Crystal  Space group  System  Theory  Result
Ga3In9Cr6B4  P3, trigonal  -  ML-DFT (PBEsol)  shear modulus 38.9 GPa
body-centered cubic Mo  -  Nb at infinite dilution  ML-DFT (r2SCAN)  heat of solution from its element -0.48 eV
CaAu2In2  Pnma  -  ML-DFT (r2SCAN)  plasma frequency 4.27 eV
MgZnGeSe4O4  P1  -  ML-DD-RSH-CAM with spin-orbit coupling  estimated band gap 2.91 eV